{"compound": "Ru5ZnGe", "space_group": "No. 123", "method": "ML-r2SCAN", "bulk modulus B0 [GPa]": 231}
{"compound": "Ag3TaF8", "space_group": "I422", "method": "ML-HSE06", "estimated band gap [eV]": 3.80}